F-43m ZnTe(110) on Fd-3m Ge(110), fit 2 by ML-r²SCAN+rVV10 (remark: this method failed a lab check) => ideal work of separation 1.24 J m-2
Te4Se8S3O21 [Imm2], (100) surface by ML-r2SCAN => ionization potential 6.33 eV
Sr3NiMg2 [Cmcm], (010) surface by ML-RPBE => E$_{ads}$(N) from RPBE -0.93 eV
KIn(CN)$_{4}$ [I4$_{1}$/a] by ML-r2SCAN => predicted E$_{gap}$ 6.34 eV
NaInS2 [I-42d], temperature: 300 by ML-r²SCAN+rVV10 => isotopically pure average lattice thermal conductivity at 300 K (r2SCAN, BTE) 2.34 W m-1 K-1
bilayer NbMnTe2 by ML-r²SCAN+rVV10 (remark: this method failed a lab check) => W$_{sep}$ 0.358 J m-2
Rb$_{2}$TlCrS$_{4}$ [Fddd] by ML-r²SCAN+rVV10 => predicted E$_{gap}$ 0.21 eV
amorphous Si64Ca25La11 oxide by ML-r²SCAN with HSE06's shift (remark: a learned potential made the glass; this method failed a lab check) => predicted band gap energy by the Tauc method 6.58 eV
glassy B–Al–Ca–O–N (15.8 at.% B, 15.4 at.% Al, 12.8 at.% Ca, 48.7 at.% O and 7.3 at.% N) by ML-r²SCAN with HSE06's shift (remark: a learned potential made the glass; this method failed a lab check) => predicted band gap energy by the Tauc method 5.47 eV
CsGd$_{2}$CuSeS$_{3}$ [Cmcm] by ML-HSE06 => predicted E$_{gap}$ 2.10 eV
C$_{8}$H$_{12}$N$_{2}$O$_{6}$ [P2$_{1}$] by ML-r²SCAN+rVV10 => m$_{h}$* 9.7 m_e
CdTe/In$_{0.9375}$Al$_{0.0625}$Sb heterojunction, strained to Zn$_{0.0625}$Cd$_{0.9375}$Te (110) by ML-HSE06+SOC (remark: this method failed a lab check) => ΔE$_{v}$ (CdTe relative to In$_{0.9375}$Al$_{0.0625}$Sb) -0.71 eV